Approximate values: calculated results with some random noise added.

With the approximate hybrid DFT (HSE06) functional, the migration barrier along [0 1 0] for Ni_{i} diffusion in β-gallia (C2/m, doubly positive, unpaired electrons: 2) works out to 0.7 eV.
Result for Zn_{i} diffusion in α-quartz germanium oxide (P3121, doubly positive), approximate DFT (r2SCAN) level, migration barrier along [0 0 1]: 0.4 eV.
The migration barrier for 3D diffusion for P-vacancy-assisted migration of P-site As in zinc blende gallium(III) phosphide (F-43m, singly positive), according to approximate hybrid DFT (HSE06), is about 2.97 eV.
The approximate hybrid DFT (HSE06) data give the migration barrier along [0 0 1] for Fe_{i} diffusion in orthorhombic disilicon dinitride oxide (Cmc21, doubly positive, unpaired electrons: 4) as about 0.18 eV.
The migration barrier within the (0 0 1) plane obtained with approximate hybrid DFT (HSE06) for Zn_{i} diffusion in bulk 2H-tungsten(IV) selenide (P63/mmc, net charge 0) is about 0.89 eV.
For N-vacancy-assisted migration of N-site F in rock salt zirconium mononitride (Fm-3m), the migration barrier for 3D diffusion expected from approximate DFT (r2SCAN) is about 2.29 eV.
At the approximate DFT (r2SCAN) level, the migration barrier within the (0 0 1) plane for Se-vacancy-assisted migration of Se-site Cl in bulk 2H-tungsten(IV) selenide (P63/mmc, singly positive) is about 3.2 eV.
Approximate DFT (r2SCAN) puts the migration barrier within the (0 0 1) plane for As migration by the interstitial mechanism in WS2 (P63/mmc, bulk 2H, charge +1, unpaired electrons: 2) (remark: r2SCAN's barrier changed by -0.22 eV from the smaller supercell to the larger, so it may not be converged in the cell's size) at 0.24 eV.
What does approximate hybrid DFT (HSE06) give for the migration barrier along [0 1 0] of Cl_{i} diffusion in θ-aluminium oxide (C2/m, singly negative)? 0.27 eV.
For Ga_{i} diffusion in bixbyite scandium(III) oxide (Ia-3, triply positive), the migration barrier for 3D diffusion at the approximate DFT (r2SCAN) level of theory is 1.16 eV.
The entry for Hf migration by the vacancy mechanism in GaN (P63mc, wurtzite, on Ga's site, paired with a vacancy of Ga, charge -2) records the approximate hybrid DFT (HSE06) migration barrier within the (0 0 1) plane as 2.4 eV.
The migration barrier for 3D diffusion that approximate DFT (r2SCAN) assigns to Br_{i} diffusion in tetragonal strontium titanium oxide (I4/mcm, singly negative) (remark: r2SCAN's barrier changed by +0.34 eV from the smaller supercell to the larger, so it may not be converged in the cell's size) is 1.69 eV.
What does approximate DFT (r2SCAN) give for the migration barrier for 3D diffusion of Mg_{i} diffusion in tetragonal stannous oxide (P4/nmm, doubly positive) (remark: r2SCAN's barrier changed by +0.50 eV from the smaller supercell to the larger, so it may not be converged in the cell's size)? about 0.96 eV.
